All values below are estimates from a machine-learned model of what the named method would give, not calculations or measurements. Some random noise has been added.

At the ML-predicted HSE06 level, the binding energy of the complex (> 0 is attractive) for neutral defects for the (C$_\text{i}$ + Cr$_\text{i}$) complex in gallium(III) nitride is about 3.19 eV.
With ML-predicted HSE06, the association energy for neutral defects (positive if bound) for Co on Si's site next to interstitial Co in 4H-SiC (P63mc) is about 3.2 eV.
For a system consisting of a complex of vanadium in an interstitial position and W in an interstitial position in wurtzite BeO, the ML-predicted HSE06 binding energy (positive if they attract) (between neutral defects) is 1.69 eV.
Using ML-predicted HSE06, we find that the E_bind (neutral defects, positive means attraction) for a complex of B substituting for Sr and P substituting for Sr in antiferrodistortive SrTiO3 is 0.18 eV.
As for the sodium-scandium pair (Na<sub>Hf</sub>–Sc<sub>Hf</sub>) in ferroelectric orthorhombic hafnium(IV) oxide, the E<sub>bind</sub> (isolated defects minus complex) for neutral defects with ML-predicted HSE06 comes out at about -0.57 eV.
Note on the nearest-neighbour configuration of substitutional bismuth on the Te site and the hydrogen adatom in single-layer MoTe2: neutral-pair binding energy with ML-predicted HSE06 is about 1.48 eV.
For reference, the ML-predicted HSE06 binding energy (> 0 is attractive) for neutral defects for In on B's site next to interstitial Cl in h-BN (P63/mmc) is about 1.8 eV.
For a system consisting of the (Nbᵢ–Ptᵢ) defect complex in wurtzite GaN, the ML-predicted HSE06 complex binding energy for neutral defects (isolated defects minus complex) is 2.3 eV.
Question: For the F-W pair (F_{O}–W_{i}) in ZrSiO4 (I41/amd), what is the E_bind (isolated defects minus complex) for neutral pair from neutral constituents in ML-predicted HSE06? Answer: about -0.70 eV.
The entry for the complex formed by Ba on the Ti site and S on the O site (BaTi–SO) in anatase TiO2 records the ML-predicted HSE06 binding energy Eb (neutral pair from neutral constituents, positive if bound) as 0.9 eV.
Evaluating the pair binding strength (energy by which the neutral pair lies below its separate neutral constituents) for bismuth at a site normally held by W next to an added chromium atom on top of the layer in single-layer WSe2 with ML-predicted HSE06 gives about 2.9 eV.
Turning to the (O_i + Cd_W) complex in 2H-WS2 (No. 194), the ML-predicted HSE06 complex binding energy (neutral defects, positive if bound) amounts to 0.60 eV.
In the ML-predicted HSE06 description of the (Co_Ge–Zn_Ge) defect complex in rutile GeO₂ (P4₂/mnm, tetragonal), the pairing energy (neutral defects, energy cost of separating the pair) is 0.23 eV.
The value we adopt for the ML-predicted HSE06 binding energy (positive if they attract) (between neutral defects) of interstitial Na next to interstitial Ni in BN (F-43m) is 3.5 eV.
ML-predicted HSE06 puts the binding energy of the complex (isolated defects minus complex) for neutral pair from neutral constituents for the Br–Pd complex (Br_S–Pdᵢ) in 2H-WS₂ (P6₃/mmc) at 0.49 eV.
The table lists the ML-predicted HSE06 Eb (isolated defects minus complex) for neutral defects for a defect pair of cadmium replacing silicon and indium replacing silicon (CdSi–InSi) in 3C-SiC as 0.2 eV.
